Estimates, from a fitted model

# ML-estimated fundamental gap [eV]; ML-estimated highest zone-centre phonon frequency [THz]
Mo1 Se16 Sn7 is 1.0, 8.07
RbNd2CuSe4 is 1.6, 5.80
Fe1 S3 Sr2 (Pmmn) is 1.2, 10.6
Na0.8Ag0.2YTe2O6 is 3.4, 23.2
Al1 Cu1 O4 Zn2 is 2.5, 22.3
Cs3 O13 P1 Se3 is 4.8, 32.5
K0.6Cs0.4TaO3 is 3.5, 19.7
Cs1.2K0.8RbGaCl6 is 5.4, 10.2
ErBiP2O8 is 4.4, 33.1
Ag2 Al2 Se3 Te1 is 2.4, 11.0
As1 In1 Nd4 S9 is 2.2, 11.6
Li2 Se6 Si1 Sm2 is 2.3, 13.4
Ni2.96Zn0.04P2O8 (P2_1/c) is 4.7, 34.1
Cd0.04Zn0.96GaAlSe4 is 2.9, 10.8
Br1 La1 Se1 is 2.9, 6.11
Fe1 Li1 Sb1 is 0.26, 9.13
Co2GeSe2.5S0.5 (Imm2) is 0.65, 11.2
K0.1Rb0.9F is 9.9, 6.03
As1 Rb3 S6 Zn3 is 2.8, 12.4
Eu0.85In0.15B4O7 is 4.4, 40.2
Mg0.65Be0.35O is 8.1, 24.0
BaZnSeO is 3.3, 17.2
BaNd2CdS5 is 2.4, 9.99
ZnCl0.1O0.9 is 3.3, 18.4